Approximate values from a learned model (not calculations).

compound & symmetry & case & functional & remark & formation energy E_f of the defect with charge -1 for a Fermi level at the top of the valence band [eV] \\
\hline
MgHgSe₂ & Pna2₁, no. 33 & As_Se center, in the growth environment that most promotes this defect & ML-r²SCAN with HSE06 band edges & further charges may be stable & 2.3 \\
Bi6WO12 & R-3 & W vacancy, in the growth that favours it most & ML-r²SCAN+rVV10 with HSE06 band edges & further charges may be stable & 7.1 \\
Mg2(BO3)F & Pnma & N on O's site, in the growth that favours it most & ML-r²SCAN with HSE06 band edges & further charges may be stable & 5.6 \\
ZnCu₂GeSe₂S₂ & Pmn2₁, no. 31 & Hᵢ center, in the growth environment that most promotes this defect & ML-r²SCAN with HSE06 band edges & further charges may be stable & 3.0 \\
GaAl₇P₈ & F4̄3m, no. 216 & Pᵢ center, in the growth environment that most promotes this defect & ML-r²SCAN+rVV10 with HSE06 band edges & further charges may be stable & 4.8 \\
CaTeO₄ (calcium tellurate) & Pbcn, no. 60 & Hᵢ center, in the growth environment that most promotes this defect & ML-r²SCAN with HSE06 band edges & further charges may be stable & 4.7 \\
Sb₂O₃ (antimony sesquioxide) & Pccn, no. 56 & F_O center, in the growth environment that most promotes this defect & ML-r²SCAN with HSE06 band edges & further charges may be stable & 3.5 \\
MgCdSe2 & P3m1 & Li on Mg's site, in the growth that favours it most & ML-r²SCAN+rVV10 with HSE06 band edges & further charges may be stable & 1.4 \\